Every entry in this file is a machine-learned estimate of what the listed functional would return, not a calculated or measured result. Some random noise has been added.

The estimated HSE06 value of the complex binding energy for neutral pair from neutral constituents (energy released on pairing) for the complex formed by Si-site P and Mo in an interstitial position (P_Si–Mo_i) in 4H-SiC is 1.3 eV.
We report the estimated r2SCAN segregation energy per dopant atom for YGa2 on silicon(111) with an extra ruthenium atom between lattice sites at the interface (remark: an idealized interface) as -1.76 eV.
The entry for W on Si's site next to interstitial Mn in diamond cubic Si (Fd-3m) records the estimated HSE06 pair binding energy (neutral defects, energy cost of separating the pair) as about 2.2 eV.
For Bi on Si's site next to Cr on Si's site in beta-Si3N4 (P63/m), the E_bind (energy released on pairing) for neutral defects expected from estimated HSE06 is about 4.8 eV.
The estimated HSE06 data give the complex binding energy (energy cost of separating the pair) for neutral pair from neutral constituents for a complex of nitrogen substituting for oxygen and sulfur substituting for oxygen in monoclinic ZrO2 (P2_1/c) as about 0.8 eV.
In this work, the segregation energy (energy change on moving the dopant from inside the semiconductor to its most stable interface site) for an extra ruthenium atom between lattice sites at the silicon(110) face beneath a layer of lead (remark: an idealized interface) at the estimated r2SCAN level is -1.4 eV.
The value we adopt for the estimated r2SCAN best-site segregation energy of interstitial gold at the plane of contact between hafnium monosilicide (FeB type) and SiGe(001) (remark: an idealized interface) is -2.6 eV.
Within estimated r2SCAN+rVV10, the work of separation (relaxed separated slabs minus the joined interface, per unit area, with the impurity on its preferred side) for lead(001) on N-terminated Ti3AlN(001) with chlorine at an areal density of 12.6 nm^-2 where the two meet (remark: this method has passed no lab check, and failed one on pairs that react) comes to 0.9 J/m^2.
As for a complex of a Sb-on-Si substitution and a Pd-on-N substitution in sinoite (Si₂N₂O), the binding energy (positive if they attract) (between neutral defects) with estimated HSE06 comes out at 5.0 eV.
System: bismuth substituting for Se next to one fluorine atom in place of a host Se atom in molybdenum diselenide monolayer; functional: estimated HSE06; neutral-pair binding energy (positive when the pair is more stable than its separate neutral parts): about 1.1 eV.
For a system consisting of an interstitial chromium atom sitting between the strontium film and the germanium(001) surface (remark: an idealized interface), the estimated r2SCAN interfacial segregation energy is about -3.6 eV.
The estimated HSE06 prediction for the binding energy (neutral defects, > 0 is attractive) of the (Cl<sub>i</sub>–Si<sub>Sn</sub>) defect complex in tetragonal tin(II) oxide is 2.6 eV.
If you need the work of separation (relaxed, with the impurity staying on whichever surface gives the lower energy) for titanium aluminide (101) deposited over 5.4 atoms of oxygen per square nanometre on calcium zirconate (001) (remark: this method failed a lab check: a work of adhesion's change between two substrates), estimated r2SCAN+rVV10 gives about 1.6 J/m^2.
If you need the interstitial-to-cluster binding energy for the chromium interstitial bound to the ZnV cluster in diamond cubic Si (Fd-3m) (remark: all defects neutral), estimated HSE06 gives 2.3 eV.
In the estimated r2SCAN description of O-terminated PtCoO2(0001) covered first with 12.5 atoms of aluminum per square nanometre and then with platinum(111) (remark: not checked against measurements), the relaxed work of separation (cost per unit area of detaching the film, with the impurity on the more favourable face) is 3.5 J/m^2.
